Surrogate-model predictions

surrogate r2SCAN+rVV10 run on LaRh(001) [Cmcm]/Ta₂B(001) [I4/mcm] finished: separation work = 3.1 J/m²
surrogate r2SCAN+rVV10 run on interface between Fe(110) and HfO₂(001) (tetragonal zirconia structure) (remark: this method failed a lab check: a work of adhesion's change between two substrates) finished: ideal work of separation (W_sep) = 1.8 J/m²
surrogate r2SCAN+rVV10 run on SrCl₂(110) [Fm3̄m]/SrTiO₃(110) [Pm3̄m] finished: separation work = 0.6 J/m²
surrogate r2SCAN+rVV10 run on Cmc21 Sr2Nb2O7(010) on R-3m KDyS2(10-14) finished: separation work = 0.8 J/m²
surrogate r2SCAN+rVV10 run on Cu₃Ge(100) [Pmmn]/Ir(111) [Fm3̄m] finished: separation work = 4.5 J/m²
surrogate r2SCAN+rVV10 run on Ir(100) [Fm3̄m]/TiS₃(101̄) [P2₁/m] (remark: this method failed a lab check: work of separation) finished: separation work = 2.7 J/m²
surrogate r2SCAN+rVV10 run on CuAu₃(110) [Pm3̄m]/In(001) [I4/mmm] finished: separation work = 2.3 J/m²
surrogate r2SCAN+rVV10 run on Co₂AlSi₂(011̄1) [P3̄m1]/TaAs(103) [I4₁md] finished: separation work = 1.9 J/m²
surrogate r2SCAN+rVV10 run on P63mc Ru7B3(0001) on Imm2 Cu2GeTe3(101) finished: separation work = 3.1 J/m²
surrogate r2SCAN+rVV10 run on BaNb₄O₆(100) [P4/mmm]/ScAl₃(110) [Pm3̄m] finished: separation work = 2.3 J/m²
surrogate r2SCAN+rVV10 run on Pm-3m LiTl(110) on Fm-3m K2PtCl6(110) (remark: this method failed a lab check: work of separation) finished: separation work = 0.9 J/m²
surrogate r2SCAN+rVV10 run on Co₂AlSi₂(0001) [P3̄m1]/Cu₃Au(111) [Pm3̄m] finished: separation work = 2.8 J/m²